To the reader: each result here is what a machine-learned model estimates the named functional would give, not a calculation or measurement. Some random noise has been added.

The value we adopt for the ML-r2SCAN best-site segregation energy (interface minus semiconductor interior) of substitutional Zn on the Ge site at the junction of TiPt3 and Ge(001) (remark: an idealized interface) is -0.8 eV.
The ML-r2SCAN prediction for the segregation energy (final minus initial energy as the dopant leaves the semiconductor interior for the best interface site) of N on a host lattice site in the interfacial region of Ru/SiGe(110) (remark: an idealized interface) is about -1.6 eV.
Going by ML-r2SCAN, the segregation energy (minimum dopant energy over interface sites minus its energy within the semiconductor) for Te substituting for Ge at the plane of contact between Cd and Ge(001) (remark: an idealized interface) should be -2.26 eV.
Here the interfacial segregation energy for Sn substituting for Si at an interface site in the BaGe/Si(111) stack (remark: an idealized interface) is given by ML-r2SCAN as about -1.3 eV.
For reference, the ML-r2SCAN energy of segregation (dopant at the optimal interface site minus dopant in the semiconductor) for a single vanadium interstitial at the buried interface of PtPb4-covered Ge(111) (remark: an idealized interface) is -2.20 eV.
Result for an extra Cu atom between lattice sites located at the SiGe(110)/NiSi2 boundary (remark: an idealized interface), ML-r2SCAN level, interfacial segregation energy (energy at the preferred interface site, taking the semiconductor interior as zero): -1.1 eV.
